# Neural-network predictions for real and hypothetical materials

We ran ML-r²SCAN+rVV10 on cubic HfO2 (111) with a cubic Cs2TeBr6 (111) overlayer (remark: this method failed a lab check) and found that its work of interfacial separation is 0.29 J/m^2.